Crystal, Symmetry, Method, Remark, Result
triclinic Hf3 Lu4 O12, #2, ML-r2SCAN meta-GGA, without LO-TO splitting, maximum zone-center phonon frequency (no LO-TO splitting) 738 1/cm
trigonal Au1 In2 La3, #164, ML-r2SCAN meta-GGA, -, compression modulus 56 GPa